# Predictions of a model fitted to DFT for possibly hypothetical materials

ML-r2SCAN+D4 run on CuMnTe3 (space group R3m, No. 160) finished: K_0 = 40.9 GPa